Machine-learning estimates, not calculations

formula  functional  remark  work of separation [J/m²]
film of hexagonal Zr₅Al₃C (10-10) on tetragonal HfH₂ (101)  ML-estimated r2SCAN+rVV10  -  2.5
P63mc Ru7B3(0001) on Fm-3m PtIn2(111)  ML-estimated r2SCAN+rVV10  -  2.75
film of tetragonal TiSb₂ (110) on hexagonal Re (0001)  ML-estimated r2SCAN+rVV10  -  3.26
film of monoclinic Ga₂O₃ (100) on orthorhombic FeSe₂ (001)  ML-estimated r2SCAN+rVV10  -  0.49
film of tetragonal Nb₃Si₂ (111) on tetragonal TiAl (101)  ML-estimated r2SCAN+rVV10  -  3.68
TiN (001)/V-terminated V₂AlC (0001)  ML-estimated r2SCAN+rVV10  this method has passed no lab check, and failed one on pairs that react  3.14
film of tetragonal ZnSnAs₂ (110) on orthorhombic Sr₂SnS₄ (010)  ML-estimated r2SCAN+rVV10  -  0.61
film of cubic Cs (110) on cubic Ho₂O₃ (110)  ML-estimated r2SCAN+rVV10  this method failed a lab check: work of separation  0.77
film of TaN (10-11) [P-6m2] on cubic C (111)  ML-estimated r2SCAN+rVV10  this method failed a lab check: work of separation  5.66
Mo (110)/B-terminated TaB₂ (0001)  ML-estimated r2SCAN+rVV10  this method has passed no lab check, and failed one on pairs that react  4.75
film of cubic VTc (110) on monoclinic TiO (20-1)  ML-estimated r2SCAN+rVV10  -  3.54
P312 SrGeTeO6(0001) on I-42d SiO2(101)  ML-estimated r2SCAN+rVV10  -  0.92
film of tetragonal Ta₂Se (001) on cubic Fe (110)  ML-estimated r2SCAN+rVV10  -  1.4
film of cubic PrMg (100) on cubic Si (110)  ML-estimated r2SCAN+rVV10  this method failed a lab check: work of separation  2.76
film of rhombohedral KSmS₂ (10-14) on orthorhombic BaZnF₄ (010)  ML-estimated r2SCAN+rVV10  -  0.71
P6222 TaGe2(0001) on Pm-3m YAg(111)  ML-estimated r2SCAN+rVV10  -  2.48
I4/mcm W2B(211) on Pnma SnSe(100)  ML-estimated r2SCAN+rVV10  this method failed a lab check: work of separation  2.08
film of hexagonal Ta₅N₆ (0001) on tetragonal SrGa₄ (112)  ML-estimated r2SCAN+rVV10  -  2.14
Rh (001)/BiOCl (001)  ML-estimated r2SCAN+rVV10  this method failed a lab check: a work of adhesion's change between two substrates  0.78
film of cubic LaSe (100) on hexagonal WB₂ (0001)  ML-estimated r2SCAN+rVV10  -  2.34
AgMg(110) on Sr-ended SrHfO3(010) (orthorhombic perovskite structure)  ML-estimated r2SCAN+rVV10  this method failed a lab check: a work of adhesion's change between two substrates  0.9
Nb(110) on Pd2Si(11−21) (Fe2P structure)  ML-estimated r2SCAN+rVV10  this method has passed no lab check, and failed one on pairs that react  3.75
film of cubic Fe₃Si (111) on triclinic Fe₃Al₂Si₃ (001)  ML-estimated r2SCAN+rVV10  this method failed a lab check: work of separation  4.26
film of hexagonal TaSi₂ (0001) on hexagonal Er (10-11)  ML-estimated r2SCAN+rVV10  -  3.35